Estimates from a network trained on simulations for real and hypothetical materials

Crystal & Symmetry & Method & Drude plasma energy ħΩ_p [eV] \\
\hline
Zr3Ni9Si2 & Immm & ML-r²SCAN & 2.80 \\